Estimates, from a fitted model

Sc4Te2.97F0.03S4 | ML-estimated fundamental gap | 0.60 eV
Students should remember that Bi25BO39 has an ML-estimated band gap energy of 3.01 electronvolts.
Panel (b): Se2N2O5F8, room-temperature ML-estimated band gap E_g 5.10 eV.
Na3AlN2 — ML-estimated bandgap: 2.63 eV